Compound & Space group & Functional & Electrical resistivity times electron mean free path (ρ·λ) for transport along the best axis [×10⁻¹⁶ Ω m²] \\
\hline
FeRh$_8$Pd$_2$ & No. 12 & ML-r2SCAN & 8.7 \\
Pd8Ag2Al & C2/m & ML-r2SCAN & 12.0 \\
Ta6CoP2 & P-62m & ML-r2SCAN & 11.8 \\
Pd$_5$SbSe & No. 123 & ML-r2SCAN & 10.8 \\